Output of a DFT surrogate for known or invented materials

With ML-HSE, we obtain for In2Sn2S5 [C2/m] an estimated band gap of 0.6 eV.